Surrogate-model predictions (not calculations).

Q: What does ML-r²SCAN give for the (3-2-12) surface of CdGeO3 (space group R-3)?
A: The direction-averaged surface stress (tensile positive) is 1.5 N/m.